Machine-learning estimates, not calculations

Task: estimate the ML-predicted r²SCAN+rVV10 result for the LaNi2(110)/Sr3BiN(110) interface (remark: this method failed a lab check: work of separation).
Answer: work of separation 1.64 J/m²

Q: What does ML-predicted r²SCAN+rVV10 give for the Nb(110)/MgTa2O6(101) interface (remark: this method failed a lab check: work of separation)?
A: The work of separation is 2.02 J/m².